Estimates for ideal, clean interfaces

Compound  Functional  Remark  W_sep [J/m²]
ZrIr3(100) covered by LaH2(110)  ML-r2SCAN+rVV10  -  2.9
Ta2Te3(20-1) covered by Ru(0001)  ML-r2SCAN+rVV10  -  1.4
I4/mcm Hf2Si(101) on P63/mmc Cd(0001)  ML-r2SCAN+rVV10  -  2.1
GaBO3(10-11) covered by Cu3Ge(001)  ML-r2SCAN+rVV10  this method failed a lab check: work of separation  0.7
Dy(0001) covered by FeNi(001)  ML-r2SCAN+rVV10  -  3.4
AgBr(100) covered by YbSi2(11-20)  ML-r2SCAN+rVV10  this method failed a lab check: work of separation  1.1
Fd-3m HfW2(100) on Fd-3m YRh2(100)  ML-r2SCAN+rVV10  -  5.9
Pm-3m TiIr3(100) on P63/mmc Ti2InN(0001)  ML-r2SCAN+rVV10  -  6.7